Estimated by a model fitted to DFT

compound	space group	system	functional	remark	transition level above valence band (+2/+1) [eV]
monoclinic HfO2	P21/c	N at a site normally held by O adjacent to an interstitial N atom	ML-HSE06	shallow levels aren't counted	2.11